Surrogate-model predictions

Task: estimate the surrogate HSE result for a nearest-neighbor $\mathrm{Si_{P}}$–$\mathrm{Sr_{Ga}}$ pair in zinc-blende gallium phosphide [No. 216].
Answer: pair binding energy ($\mathrm{Si_{P}}$ (q = -1) + $\mathrm{Sr_{Ga}}$ (q = -1) → ($\mathrm{Si_{P}}$–$\mathrm{Sr_{Ga}}$) (q = -2), > 0 is attractive) -0.67 eV

Q: What does ML-HSE give for a nearest-neighbor $\mathrm{Pt_{Si}}$–$\mathrm{Ni_{i}}$ pair in c-silicon?
A: The pair binding energy ($\mathrm{Pt_{Si}}$ (q = 0) + $\mathrm{Ni_{i}}$ (q = 0) → ($\mathrm{Pt_{Si}}$–$\mathrm{Ni_{i}}$) (q = 0), > 0 is attractive) is 0.53 eV.

Task: estimate the ML-predicted HSE result for a nearest-neighbor $\mathrm{Ge_{Si}}$–$\mathrm{Sn_{Si}}$ pair in 3C-silicon carbide.
Answer: pair binding energy (Fermi level at the valence band maximum, > 0 is attractive) -0.1 eV

Q: What does ML-HSE give for a nearest-neighbor $\mathrm{Li_{Zn}}$–$\mathrm{Sc_{Zn}}$ pair in zinc-blende ZnSe [No. 216]?
A: The pair binding energy (neutral pair from neutral constituents, > 0 is attractive) is 2.84 eV.

Q: What does estimated HSE give for a nearest-neighbor $\mathrm{Cl_{O}}$–$\mathrm{Zn_{Ge}}$ pair in alpha-quartz germanium dioxide [No. 152]?
A: The pair binding energy ($\mathrm{Cl_{O}}$ (q = +1) + $\mathrm{Zn_{Ge}}$ (q = +1) → ($\mathrm{Cl_{O}}$–$\mathrm{Zn_{Ge}}$) (q = +2), > 0 is attractive) is 0.97 eV.

Q: What does ML-predicted HSE give for a nearest-neighbor $\mathrm{Cd_{Si}}$–$\mathrm{N_{O}}$ pair in Si$_{2}$N$_{2}$O (disilicon dinitride oxide) [No. 36]?
A: The pair binding energy ($\mathrm{Cd_{Si}}$ (q = -2) + $\mathrm{N_{O}}$ (q = -1) → ($\mathrm{Cd_{Si}}$–$\mathrm{N_{O}}$) (q = -3), > 0 is attractive) is -1.79 eV.

Q: What does ML-estimated HSE give for a nearest-neighbor $\mathrm{Re_{Si}}$–$\mathrm{Zn_{Si}}$ pair in alpha-quartz silica [No. 154]?
A: The pair binding energy (neutral pair from neutral constituents, > 0 is attractive) is 5.34 eV.

Q: What does surrogate HSE give for a nearest-neighbor $\mathrm{B_{Hf}}$–$\mathrm{F_{i}}$ pair in monoclinic hafnium oxide?
A: The pair binding energy (neutral pair from neutral constituents, > 0 is attractive) is 1.84 eV.